Estimates, from a fitted model

For each compound: ML-estimated energy gap [eV]; ML-estimated ion-clamped dielectric constant; ML-estimated Debye temperature [K]; ML-estimated room-temperature thermal conductivity [W/(m K)]
cubic CsSn₀.₃Ge₀.₇I₂Br (space group #221) is 1.63 6.5 130 0.40
In0.84Bi1.16Se3 (space group R-3m) is 0.78 15.6 170 0.70
tetragonal As₂S₀.₆Se₂.₄ (space group #141) is 1.80 9.9 190 1.1
Na₂AlSi₂.₈₂Ge₀.₁₈HO₉ is 6.45 2.24 500 2.1
HgRb₂Se₂ is 2.63 4.17 130 0.69
Na₂Li₀.₆F₂.₄ is 11.09 1.77 510 7.9
Cd0.8Sr0.2SnO3 is 3.39 4.05 440 3.3
La₀.₉₇Gd₀.₀₃RhO₃ is 1.34 7.7 400 4.0
MnSb₂MoO₈ is 2.42 4.56 350 2.3
Lu₂EuTe₄ is 1.18 8.7 170 1.0
PbIn₂Se₄ is 1.17 10.9 180 0.72
MnRuS4 is 1.23 11.8 420 6.4
In₁.₇Cu₀.₄₁Se₂.₅₉ is 1.08 7.3 200 2.4
YNaTe₂ is 2.29 6.5 210 2.0
BaZnCaN₂ is 1.75 5.9 320 2.2
trigonal Se₀.₈Te₀.₂ (space group #152) is 1.38 11.7 160 1.3
K₂Mo₂.₂₅In₆.₇₅S₁₁ is 1.87 6.2 200 1.6
K₀.₉₅Cs₀.₀₅TaB₂O₆ is 4.54 3.08 390 3.2
Sr₀.₅Mg₀.₅Cu₂O₂ is 3.01 5.2 320 1.3
CaS₃Ti is 0.78 10.9 370 1.0
Sr2Nb2SiS2O13 is 3.76 3.42 380 1.6
Cs3DyBr6 is 5.26 2.76 120 0.49
Rb₂SnI₅Cl₀.₆Br₀.₄ is 1.41 4.21 110 0.35
Mo₁₂La₂₀S₄O₆₃ is 2.56 4.57 350 2.1
CrTlTe₂ is 0.08 14.8 160 1.1
Zn0.17ZrSe0.1S1.9 is 1.42 7.7 310 1.7
GaSbSe0.15 is 0.68 14.1 260 7.2
Fe₁.₈₁Mg₀.₁₉O₃ is 2.13 5.8 580 7.6
Ba0.9Ca0.1Si3SnO9 is 5.95 2.68 510 2.8
tetragonal KB₃Sb₂S₁₀ (space group #88) is 2.53 5.4 220 1.2
K₃LaSb₀.₄As₁.₆S₈ is 2.37 4.37 200 0.80
Te0.3P2MoO5.7 is 3.11 3.33 350 4.7